Estimated by a model fitted to DFT

| Compound | Method | Remark | Work of separation [J/m²] |
|---|---|---|---|
| hexagonal CdS (11$\bar{2}$0)/AgCd$_2$GaS$_4$ (100) interface | ML-r2SCAN+rVV10 | - | 1.15 |
| Co$_2$FeAl (110)/LiZnN (110) interface | ML-r2SCAN+rVV10 | this method failed a lab check: work of separation | 2.16 |
| P-31m SrSb2O6(11-20) on Pnma NdGaO3(110) | ML-r2SCAN+rVV10 | - | 2.04 |
| HfIr$_3$ (100)/TaIr$_3$ (111) interface | ML-r2SCAN+rVV10 | - | 5.6 |